Surrogate-model predictions

Compound; Functional; Remark; Result
B2 YAg(110)/brownmillerite-type Ca2Al2O5(010) interface; surrogate r²SCAN+rVV10; this method failed a lab check: work of separation; separation work 2.12 J/m²
bcc Nb(110)/tetragonal Zr2Ni(211) interface; surrogate r²SCAN+rVV10; -; separation work 4.01 J/m²
Ir(001) on SnO2(100) (rutile structure); surrogate r²SCAN+rVV10; this method failed a lab check: a work of adhesion's change between two substrates; ideal work of separation (W_sep) 2.39 J/m²
hexagonal Hf(10-10)/tetragonal CuAu(110) interface; surrogate r²SCAN+rVV10; -; separation work 3.84 J/m²
P63/mmc Ti3SiC2(10-12) on P42/mnm IrO2(110); surrogate r²SCAN+rVV10; -; separation work 3.44 J/m²
α-Ga(001)/tetragonal MoSi2(101) interface; surrogate r²SCAN+rVV10; -; separation work 2.16 J/m²
hexagonal Hf5Si3(0001)/hexagonal WC(11-20) interface; surrogate r²SCAN+rVV10; -; separation work 4.2 J/m²
monoclinic TaSe3(10-1)/trigonal CaMg2N2(0001) interface; surrogate r²SCAN+rVV10; this method failed a lab check: work of separation; separation work 0.47 J/m²
cubic LaAlO3(110)/tetragonal CdZnTe2(100) [zincblende (110)] interface; surrogate r²SCAN+rVV10; -; separation work 0.4 J/m²
hexagonal Nb3Te4(10-10)/hcp Lu(10-10) interface; surrogate r²SCAN+rVV10; -; separation work 2.23 J/m²
tetragonal Sm2O2Te(102)/rhombohedral La2GeI2(0001) interface; surrogate r²SCAN+rVV10; -; separation work 0.25 J/m²
Pm-3m Sc3InN(100) on Fm-3m Al(100); surrogate r²SCAN+rVV10; -; separation work 2.35 J/m²